compound, space group, theory, result
Y₃Sc₆FeIr₂Au₁₂, P4/mmm, ML-r2SCAN meta-GGA, electronic density of states at the Fermi level N(E_F) 0.56 per eV per atom
NbAl₃Zn₆Fe₈Ge₆, C2/c, ML-r2SCAN meta-GGA, maximum local spin magnetic moment μ_spin within a sphere 2.4 Bohr magnetons